Calculated results with some random noise added

HfO$_2$ (space group Pca2$_1$, No. 29), La$_{\mathrm{Hf}}$–Sc$_{\mathrm{Hf}}$ pair
functional: approximate HSE06 hybrid DFT
remark: the host may rearrange around La_Hf–Sc_Hf(+2); the host may rearrange around La_Hf–Sc_Hf(+1)
charge-state transition level (+2/+1) referenced to the VBM: 0.26 eV

CaF2 (space group Fm-3m), Na on Ca's site next to a vacancy of Ca
functional: approximate HSE06 hybrid DFT
remark: Na_Ca–v_Ca(-3) may not be converged
E$_b$ for Na$_{\mathrm{Ca}}$ (q = -1) + V$_{\mathrm{Ca}}$ (q = -2) → (Na$_{\mathrm{Ca}}$–V$_{\mathrm{Ca}}$) (q = -3) (positive means attraction): -1 eV

InP, C$_{\mathrm{P}}$–Zn$_{\mathrm{In}}$ pair
functional: approximate HSE06 hybrid DFT
E$_b$ for C$_{\mathrm{P}}$ (q = -1) + Zn$_{\mathrm{In}}$ (q = -1) → (C$_{\mathrm{P}}$–Zn$_{\mathrm{In}}$) (q = -2) (positive means attraction): -0.38 eV

wurtzite GaN (space group P63mc), As on N's site next to P on N's site
functional: approximate HSE06 hybrid DFT
E$_b$ for As$_{\mathrm{N}}$ (q = 0) + P$_{\mathrm{N}}$ (q = 0) → (As$_{\mathrm{N}}$–P$_{\mathrm{N}}$) (q = 0) (positive means attraction): -0.17 eV